{"compound": "C₂₀H₁₅Br₂NO", "space_group": "P-1", "system": "Br_N, growth conditions giving the lowest defect formation energy", "method": "ML-r²SCAN with HSE06 band edges", "remark": "further charges may be stable", "E_form (EF at midgap) [eV]": 2.0}
{"compound": "Ru8Se3SO12", "space_group": "P21, No. 4", "system": "substitutional Dy on the Ru site", "method": "an ML model of the study of a defect (r²SCAN, against HSE06's band edges)", "remark": "further charges may be stable", "defect formation energy for a midgap Fermi level, minimized over the allowed atomic chemical potentials [eV]": 2.7}
{"compound": "Mg1 S2 Zn1", "space_group": "I-42d", "system": "Cᵢ, growth conditions giving the lowest defect formation energy", "method": "ML-r²SCAN with HSE06 band edges", "remark": "further charges may be stable", "E_form (EF at midgap) [eV]": 5.1}
{"compound": "Cd1 Mg1 Te2", "space_group": "P-4m2", "system": "V_Te, growth conditions giving the lowest defect formation energy", "method": "ML-r²SCAN+rVV10 with HSE06 band edges", "remark": "further charges may be stable", "E_form (EF at midgap) [eV]": 2.1}